Estimates, from a fitted model

For each compound: ML-estimated bandgap [eV]; ML-estimated thermal conductivity k [W/(m K)]; ML-estimated modulus of rigidity [GPa]; ML-estimated modulus of compression [gigapascals]
tetragonal Ca3InSe4Br (#140), 2.70 1.0 20.1 37.8
RbI0.94Cl0.06, 5.90 1.6 5.2 11.7
BaCs2GeSe4, 2.70 0.61 9.2 19.3
MnSr2S4, 1.25 1.2 25.0 52
KTbSe2, 3.02 2.7 24.4 39.2
orthorhombic AgTeAsS2 (#36), 1.37 0.53 12.1 27.2
KZn4Bi3O9, 2.68 1.5 26.6 59
Cs2SnI5.5Cl0.5, 1.28 0.37 5.1 10.4
SrDyAlWO7, 3.75 1.7 72 137
tetragonal PdInS0.85Se1.15 (#122), 0.98 1.7 20.3 64
FeSiTe3, 0.65 1.9 16.9 32.5
Li2Ni2TeS2, 0.41 2.5 23.5 49.4
Zn0.95Sn0.05S, 3.31 7.6 31.0 73
MgCuS2, 1.49 3.5 21.8 70
K2SbCu0.04Ag0.96S4, 2.10 0.69 9.0 20.2
SrCdSiTe4, 1.61 0.65 14.6 28.7
Ag0.6K0.4Zn3InS5, 2.46 1.7 23.0 54
Rb0.9K0.1PSO6, 7.45 1.6 17.5 31.8
AlBi2S4Cl, 1.52 0.74 22.0 41.8
HfO1.8S0.2, 4.62 4.9 90 199
Al0.61In0.39N, 3.27 22 95 173
Ga1.1Sb0.9Se0.003, 0.60 9 31.7 56
CoRuO4, 0.10 13 91 220
V2S2O9, 2.49 5.0 44.2 43.8